Calculated results with some random noise added

compound & symmetry & system & functional & remark & result \\
\hline
rutile TiO$_2$ & P4$_2$/mnm & V$_{\mathrm{O}}$-mediated N$_{\mathrm{O}}$ diffusion, singly positive & approximate r²SCAN & The test that the top is a first-order saddle didn't settle & migration barrier for 3D diffusion 0.87 eV \\
zircon-type HfSiO$_4$ & I4$_1$/amd & gallium interstitial migration, triply positive & approximate r²SCAN & - & migration barrier along [0 0 1] 0.63 eV \\